Estimates only: a machine-learned model predicted what each named method would give, and no value below is a calculation or measurement. Some random noise has been added.

Checked the ML-predicted r2SCAN bulk-to-interface transfer energy (dopant energy at the best interface site minus that in the semiconductor) for Al at a site normally held by Si where CaSi meets Si(110) (remark: an idealized interface) and got -0.3 eV.
The ML-predicted r2SCAN value of the relaxed film-substrate work of separation for Pd(111) in contact with SrSnO3(001) (orthorhombic perovskite structure) across an interface containing N at an areal density of 2.2 nm^-2 (remark: not checked against measurements) is about 0.92 J/m².
In ML-predicted HSE06, the neutral complex binding energy associated with a pair of adjacent defects in zinc-blende ZnS comprising Ca substituting for Zn and the V_S defect is 1.0 eV.
ML-predicted r2SCAN predicts the work of separation after relaxation for the Au(001)/β-gallia-type Ga2O3(010) stack with 6.5 F atoms per square nanometre between the layers (remark: not checked against measurements) to be 1.5 J/m2.
The value we adopt for the ML-predicted r2SCAN relaxed interfacial work of separation of the Au(001)/Pd2Si(11-21) (Fe2P structure) stack with C at 7.5 atoms per nm² between the layers (remark: not checked against measurements) is 0.38 J/m2.
Going by ML-predicted r2SCAN, the interface segregation energy (lowest-energy interface site minus semiconductor bulk site) for a single Na interstitial sitting between the amorphous In0.9P0.1O1.6 film and the Si(001) surface (remark: an idealized interface; a learned potential made the glass) should be -3.7 eV.
We consider Pt3Si on SiGe(110) with the Cu interstitial at the interface (remark: an idealized interface), for which the ML-predicted r2SCAN interfacial segregation energy (energy at the preferred interface site, taking the semiconductor interior as zero) is about -2.3 eV.
Question: For an extra Nb atom between lattice sites at the plane of contact between Ta5B6 and Si(110) (remark: an idealized interface), what is the interface segregation energy in ML-predicted r2SCAN? Answer: -1.80 eV.
If you need the interface segregation energy for one Al atom in an interstitial position sitting between the Gd (hcp) film and the SiGe(001) surface (remark: an idealized interface), ML-predicted r2SCAN gives about -2.8 eV.
The ML-predicted HSE06 functional places the pair binding energy for a complex of substitutional Sr on the Al site and the B interstitial at nearest-neighbour separation in AlN (P63mc) (remark: all defects neutral) at about 5.2 eV.
With the ML-predicted HSE06 functional, the defect-pair binding energy (all species neutral, positive for attraction) for the nearest-neighbour configuration of the Sn_Mo substitutional defect and the N-on-S substitution in monolayer MoS2 works out to 0.7 eV.
For Mo(110) on Y2Si2O7(110) (thortveitite structure) with H at an areal density of 5.0 nm^-2 where the two meet (remark: not checked against measurements), the ML-predicted r2SCAN relaxed work of adhesion is 0.71 J/m².
Q: What is the ML-predicted HSE06 interstitial binding energy (relative to the existing neutral cluster and a distant neutral interstitial, positive if bound) for interstitial Co trapped by a vacancy with four Zn on neighbouring lattice sites in Si? A: about 2.2 eV.
For the Sn(100)/B-ended aluminium diboride-type ScB2(0001) interface with Zr at an areal density of 2.7 nm^-2 (remark: not checked against measurements), the relaxed adhesion energy (work per area to split the interface, minimized over which surface keeps the impurity) expected from ML-predicted r2SCAN is about 1.76 J/m².
Here the work of separation (relaxed separated slabs minus the joined interface, per unit area, with the impurity on its preferred side) for a film of Ag(001) on anti-anatase-type Mo2N(001) with H at 0.89 monolayer coverage at the interface (remark: not checked against measurements) is given by ML-predicted r2SCAN as 1.18 J/m2.
Result for a pair of adjacent defects in CeO2 (Fm-3m) comprising the Pt_Ce substitutional defect and one Bi atom in place of a host Ce atom (remark: all defects neutral), ML-predicted HSE06 level, defect-defect binding energy: about 0.6 eV.
